Surrogate-model predictions for real and hypothetical materials (not simulated directly).

compound, functional, result
Pm-3m CsPbCl3(110) on Fm-3m KCl(110), ML-r2SCAN+rVV10 with HSE06 band edges, valence band offset of CsPbCl3 with respect to KCl 2.66 eV
CaBr2(110) [Pnnm] on YScO3(100) [Pnma], ML-r2SCAN+rVV10 with HSE06 band edges, valence band offset of CaBr2 with respect to YScO3 0.11 eV
Fm-3m BaF2(110) on Fm-3m BaTe(100), ML-r2SCAN+rVV10 with HSE06 band edges, valence band offset of BaF2 with respect to BaTe -5.29 eV
BaTe(100) [Fm-3m] on MgNb2O6(010) [Pbcn], ML-r2SCAN+rVV10 with HSE06 band edges, valence band offset of BaTe with respect to MgNb2O6 3.37 eV